Surrogate-model predictions

When W incorporated on the Zn sublattice complexed with vanadium in an interstitial position in Te1 Zn1 (F-43m) is calculated with ML-estimated hybrid DFT (HSE06), the Eb (W_Zn^0 + vanadium_i^+1 ⇌ (W_Zn–vanadium_i)^+1, positive if bound) is 0.61 eV.